Estimates for ideal, clean interfaces

film of monoclinic Pd7Se2(10-1) on orthorhombic Pd7Se4(010) by estimated r²SCAN+rVV10 => ideal work of separation 2.3 J/m²
film of cubic HfB12(111) on hexagonal ZrNi3(0001) by estimated r²SCAN+rVV10 => ideal work of separation 5.7 J/m²
Y(0001) on a WC-terminated W2C(110) substrate by estimated r²SCAN+rVV10 (remark: this method has passed no lab check, and failed one on pairs that react) => ideal work of separation 4.1 J/m²
film of skutterudite IrSb3(110) on cubic SrSe(100) by estimated r²SCAN+rVV10 => ideal work of separation 0.7 J/m²
film of cubic V3Si(100) on antifluorite Ir2P(111) by estimated r²SCAN+rVV10 => ideal work of separation 4.8 J/m²
Fm-3m MgO(100) on Fm-3m SnF3(110) by estimated r²SCAN+rVV10 => ideal work of separation 0.7 J/m²
film of TiSi2(010) [Cmcm] on cubic Fe(110) by estimated r²SCAN+rVV10 => ideal work of separation 4.6 J/m²
film of SiO2(101) [P41212] on palmierite-type Ba3V2O8(0001) by estimated r²SCAN+rVV10 => ideal work of separation 1 J/m²
R-3 CaPtF6(01-12) on P3121 GaPO4(10-10) by estimated r²SCAN+rVV10 => ideal work of separation 0.7 J/m²
film of cubic LuPd(110) on orthorhombic Sr3Sn2O7(100) by estimated r²SCAN+rVV10 (remark: this method failed a lab check: work of separation) => ideal work of separation 1.6 J/m²
film of fcc Ag(110) on B2 HoRh(100) by estimated r²SCAN+rVV10 => ideal work of separation 2.8 J/m²
film of monoclinic ScNbO4(110) on cubic Dy2O3(110) by estimated r²SCAN+rVV10 => ideal work of separation 2.8 J/m²